# Learned estimates of DFT results

ML-r²SCAN run on ZnCu3AgAs2 (P42/mnm) finished: formation energy = 0.01 eV/atom
an ML model of the study of a defect (r2SCAN, against HSE06's band edges) run on Ba3Y2O6 (I4/mmm), interstitial Na (remark: further charges may be stable) finished: defect's formation energy in mid-gap, under the growth that favours it = -0.35 eV
ML-r²SCAN run on Ag1 Ga1 S4 Zn2(103) slab (I-4) finished: surface energy = 0.60 J/m2
ML-r²SCAN run on Cu on InAlP2(110) finished: interface energy = 1.02 J/m²
ML-r²SCAN run on ScYCoRu (F-43m) finished: plasma frequency = 4.42 eV
ML-r2SCAN+rVV10 run on BaI2·6H2O(0001) slab (P321) finished: surface energy = 0.21 J/m2
ML-HSE06 run on Cd2 Na14 O9 (P-3), Co dopant on a Cd site (remark: further charges may be stable) finished: transition level above valence band (+1/0) = 1.69 eV
ML-r2SCAN+rVV10 with HSE06 band edges run on ordered Mg0.75Cd0.25Te (P2_1/c), Te on the Cd site (remark: further charges may be stable) finished: transition level above valence band (+1/0) = 0.72 eV
ML-r2SCAN+rVV10 run on monoclinic NbAs2(001) deposited on cubic Li2Se(110) (remark: this method failed a lab check) finished: work of separation = 0.96 J/m²
ML-r²SCAN run on As2 Mg1 P10 Sn4 Zn4 (P-1) finished: mean lattice thermal conductivity with one isotope of each element at 300 K by the Boltzmann equation in r2SCAN = 6.3 W/(m K)
ML-r²SCAN run on O5 Si1 Y2(10-11) slab (P-31m) finished: ionization energy = 6.29 eV
ML-r2SCAN+rVV10 run on CuMgO2 (C2/m), (10-1) surface finished: ionization energy = 4.92 eV